| compound | symmetry | system | theory | migration barrier [eV] |
|---|---|---|---|---|
| BeTiN2 | Pna21 | Be migration by the vacancy mechanism, charge: 2, path: the easiest | ML-HSE06 on a learned potential's paths | 1.5 |
| Ti5Sn17Sb2O48 | C2 | O migration by the vacancy mechanism, charge: -2, path: the easiest | ML-r2SCAN on a learned potential's paths | 1.4 |
| Ba2AlTaO6 | Fm-3m | Ta vacancy migration, ion charge: 2, path: the easiest | ML-HSE06 on a learned potential's paths | 4.1 |
| Sc3MgIn | Cmcm | Sc interstitial migration, path: the easiest | ML-r2SCAN on a learned potential's paths | 0.3 |
| CdMgTe2 | R3m | Te interstitial migration, path: the easiest | ML-HSE06 on a learned potential's paths | 0.3 |
| MnGaGe | P4/nmm | Mn vacancy migration, path: the easiest | ML-r2SCAN on a learned potential's paths | 1.4 |
| LiBC4N4 | P-43m | B migration by the vacancy mechanism, charge: 3, path: the easiest | ML-r2SCAN on a learned potential's paths | 1.4 |
| Mg3(PO4)2-III | - | O vacancy migration, ion charge: -2, path: the easiest | ML-r2SCAN on a learned potential's paths | 0.9 |
| KBS4O12Cl4 | Cc | K vacancy migration, ion charge: 3, path: the easiest | ML-r2SCAN on a learned potential's paths | 0.8 |
| Al2ZrIn | Fm-3m | Al interstitial migration, path: the easiest | ML-r2SCAN on a learned potential's paths | 0.5 |
| In5As4P | Cm | As migration by the vacancy mechanism, charge: 3, path: the easiest | ML-r2SCAN+rVV10 on a learned potential's paths | 1.5 |
| Rh5Ba7 | I4mm | Ba interstitial migration, path: the easiest | ML-r2SCAN on a learned potential's paths | 0.3 |